Estimates for ideal, clean interfaces

We ran ML-predicted r2SCAN+rVV10 on Mg2V2O7(001) [P-1] with a WS2(0001) [P6_3/mmc] overlayer and found that its W_sep is 0.3 J/m².
When Ag(110) [Fm-3m] with a VNi3(112) [I4/mmm] overlayer is calculated with ML-predicted r2SCAN+rVV10, the W_sep is 2.6 J/m².